Surrogate-model predictions

compound & space group & system & method & result \\
\hline
germanium & - & -1 state of the Br interstitial & estimated r2SCAN & hopping barrier for long-range diffusion 1.18 eV \\
silicon & - & vacancy-assisted Pd on Si sites (with V_Si) in the 0 charge state & surrogate r2SCAN & migration energy 1.22 eV \\
3C-SiC & - & +2 state of Ru_Si with a neighbouring V_Si & ML-estimated r2SCAN & migration enthalpy 6.04 eV \\
HfO2 & Pca21 & I migration by the interstitial mechanism, polar orthorhombic, charge +1 & estimated HSE06 & kinetic barrier to long-range diffusion 1.28 eV \\
Al2O3 & R-3c & C migration by the interstitial mechanism, corundum, charge +2 & surrogate r2SCAN & energy barrier for diffusion (excluding formation) 2.9 eV \\
bixbyite In2O3 & - & interstitially diffusing As, q = -1 & ML-HSE06 & migration barrier 1.28 eV \\
Y2O3 & Ia-3 & Cl_O bound to a nearest-neighbour O vacancy in the +1 charge state, bixbyite & estimated HSE06 & long-range migration barrier 2.91 eV \\
monoclinic ZrO2 & - & Mo in interstitial configuration [+3] & ML-predicted r2SCAN & kinetic barrier to long-range diffusion 2.49 eV \\
BeO & - & mobile interstitial Sb in charge state +5, wurtzite & ML-HSE06 & migration barrier 4.19 eV \\
ZnS & F-43m & interstitial F atom carrying total charge -1, zinc-blende & ML-predicted r2SCAN & energy barrier for diffusion (excluding formation) 1.2 eV \\
Ir & Fm-3m & B(i), fcc & ML-predicted r2SCAN & energy barrier for diffusion (excluding formation) 1.37 eV \\
Au & Fm-3m & vacancy-mediated Ba diffusion, fcc, on Au's site, paired with a vacancy of Au & ML-r2SCAN & migration enthalpy 1.7 eV \\
GaN & P63mc & F migration by the vacancy mechanism, wurtzite, on N's site, paired with a vacancy of N, charge +1 & ML-estimated HSE06 & migration energy 3.92 eV \\
zinc-blende InP & - & substitutional Na on the In sublattice diffusing with a In vacancy in the -5 charge state & ML-r2SCAN & migration enthalpy 1.74 eV \\
TiSi2 & - & Sr_Ti-V_Ti pair, C54 & estimated r2SCAN & migration barrier 3.85 eV \\
TiN & - & vacancy-assisted Ta on N sites (with V_N), rock-salt & ML-estimated r2SCAN & rate-limiting migration barrier 3.92 eV \\
La2O3 & P-3m1 & interstitial Cl diffusion, hexagonal, charge +1 & ML-predicted HSE06 & long-range migration barrier 1.18 eV \\
β-Ga2O3 & - & P_int [+1] & estimated r2SCAN & activation energy for migration 0.81 eV \\
litharge-type SnO & - & As_i(-1) & estimated r2SCAN & migration energy 0.82 eV \\
YOF & R-3m & Ta atom at an interstitial site carrying total charge +5, rhombohedral & ML-predicted r2SCAN & energy barrier for diffusion (excluding formation) 2.65 eV \\
SiO2 & P3221 & Cu on interstitial sites in the -1 charge state, α-quartz & ML-r2SCAN & migration barrier 0.22 eV \\
bulk 2H-MoS2 & - & Al interstitial in the -1 charge state & ML-HSE06 & migration enthalpy 1.29 eV \\
ZnSe & - & mobile interstitial Pd, q = +1, zinc-blende & estimated HSE06 & migration enthalpy 0.23 eV \\
Si2N2O & Cmc21 & migration of interstitial Mo, orthorhombic, charge 0 & ML-estimated r2SCAN & migration enthalpy 0.82 eV \\